| Compound | Symmetry | Case | Theory | Remark | Result |
|---|---|---|---|---|---|
| interface between Re3Be and a-Al2O3 | - | - | ML-r2SCAN | a learned potential made the glass; this method failed a lab check | effective work function 4.11 eV |
| Zr3Cu4Si2/SiGe (100) interface | - | - | ML-r2SCAN | - | interface energy 0.56 J/m² |
| SrPdGa | Pnma, orthorhombic | (110) facet | ML-r2SCAN | - | work function 2.93 eV |
| Ag2CdGeTe4 | I-42m, tetragonal | Ge vacancy, at the chemical potential limit most favorable to the defect | ML-r2SCAN+rVV10 with HSE06 band edges | further charges may be stable | formation energy with Fermi level in mid gap 2.08 eV |
| interface between Pt3Zn and a-HfO2 | - | - | ML-r2SCAN | a learned potential made the glass | unrelaxed work of separation 1.58 J/m² |
| Yb8Si11 | Imm2, orthorhombic | - | ML-r2SCAN | - | predicted band gap 0.00 eV |
| amorphous Sb19Ti8Te70Se3 | - | - | ML-r2SCAN+rVV10 | a learned potential made the glass | formation energy -0.07 eV/atom |
| Ca2Ta2O7 (110) [Fd-3m] on AgCl (110) [Fm-3m] | - | - | ML-r2SCAN+rVV10 with HSE06 band edges | - | valence offset (film less substrate) -0.25 eV |